Estimates for ideal, clean interfaces

| Formula | Functional | Remark | Work per unit area to separate the interface into two free surfaces [J/m^2] |
|---|---|---|---|
| P63/m Nb3Se4(11-20) on P-3m1 Pd3P2S8(0001) | surrogate r²SCAN+rVV10 | this method failed a lab check: work of separation | 0.28 |
| P63/mmc SrCuAs(10-10) on Fm-3m SrSe(100) | surrogate r²SCAN+rVV10 | - | 0.73 |
| β′-TaRu(110)/tetragonal Bi$_2$O$_2$Se(112) | surrogate r²SCAN+rVV10 | this method failed a lab check: work of separation | 2.56 |
| hexagonal Co(10-10)/hexagonal Mg(10-10) | surrogate r²SCAN+rVV10 | - | 2.76 |
| I-4 ZnIn2Te4(100) on F-43m TiPtGe(100) | surrogate r²SCAN+rVV10 | - | 1.43 |
| tetragonal Mo$_2$B(001)/α-Ga(001) | surrogate r²SCAN+rVV10 | - | 3.43 |
| cubic Ir(100)/monoclinic ZnWO$_4$(110) | surrogate r²SCAN+rVV10 | this method failed a lab check: work of separation | 1.93 |
| cubic YZn(100)/hexagonal V$_2$AlC(0001) | surrogate r²SCAN+rVV10 | - | 3.76 |
| δ-Ni$_2$Si(001)/wurtzite-derived Zn$_2$PN$_3$(100) | surrogate r²SCAN+rVV10 | this method failed a lab check: work of separation | 1.84 |
| body-centered tetragonal In(001)/D03 Fe$_3$Al(110) | surrogate r²SCAN+rVV10 | - | 2.22 |
| tetragonal Ba$_2$ZnN$_2$(101)/trigonal HfS$_2$(0001) | surrogate r²SCAN+rVV10 | - | 0.66 |
| F-43m AlP(111)A on P-3m1 ZrS2(0001) | surrogate r²SCAN+rVV10 | - | 0.77 |